Learned estimates of DFT results for possibly hypothetical materials (not first-principles results).

When the (001) facet of AuLaO [P4/nmm] is calculated with ML-r²SCAN, the surface energy is 0.60 J m⁻².
We ran ML-r²SCAN on the (011) facet of GaZn₄Cu₃ [Pmma] and found that its surface energy is 1.07 J m⁻².